ML estimates for real and hypothetical materials (not calculations).

Rb2LiVO4 [Cmc21] by ML-HSE06 => sub-bandgap reflectance 0.0573
BaReO3 [R-3m] by ML-PBEsol+U => sub-bandgap reflectance 0.234
Ba2Mg2As2O [C2/m] by ML-r2SCAN => sub-bandgap reflectance 0.198
Ba2BiO3Cl [P4/nmm] by ML-r2SCAN => sub-bandgap reflectance 0.125
K2In2B2As4O16(OH)2 [P-1] by ML-HSE06 => sub-bandgap reflectance 0.0585
BaGeSe3 [C2/c] by ML-HSE06 => sub-bandgap reflectance 0.167
tin(II) bromide [C2/m] by ML-HSE06 => sub-bandgap reflectance 0.157
LiNiIO6 [P312] by ML-HSE06 => sub-bandgap reflectance 0.140
TiW3(PO4)6 [P1] by ML-r2SCAN => sub-bandgap reflectance 0.097
Cs2Y6N2O7 [C2/m] by ML-HSE06 => sub-bandgap reflectance 0.115
Ba2NiF6 [Fm-3m] by ML-r2SCAN+U => sub-bandgap reflectance 0.0502
Li5Fe15Co10S16O24 [R3m] by ML-HSE06 => sub-bandgap reflectance 0.221
Mg4MnSe5 [Cm] by ML-r2SCAN and PBEsol+U => sub-bandgap reflectance 0.140
AlCoH12C10O14 [Ima2] by ML-r2SCAN and r2SCAN+rVV10 => sub-bandgap reflectance 0.0618
ScZn6AgTe6S2 [P21/c] by ML-HSE06 => sub-bandgap reflectance 0.205
Ca2ScInS5 [P21/c] by ML-r2SCAN and r2SCAN+rVV10 => sub-bandgap reflectance 0.179